compound	space group	case	theory	ionization potential (IP) [eV]
PbMo₂O₈(010) surface	No. 13	-	ML-r²SCAN	8.68
Li₃In₂SiGe₃TeSe₅(100) surface	No. 5	-	ML-r2SCAN+rVV10	4.90
CrF3	R-3c	(01-12) surface	ML-r2SCAN+rVV10	8.15
Ta₂NbO₈(102̄) surface	No. 5	-	ML-r²SCAN	7.25
Hg₃Ga₂Se₆(213̄1) surface	No. 146	-	ML-r2SCAN+rVV10	5.77
Mg₇Sn₉GeAs₁₁P₇(011̄) surface	No. 2	-	ML-r²SCAN	5.24
NaInAs(102) surface	No. 58	-	ML-r2SCAN+rVV10	3.64
InGaSe2	I4/mcm	(110) surface	ML-r2SCAN+rVV10	4.78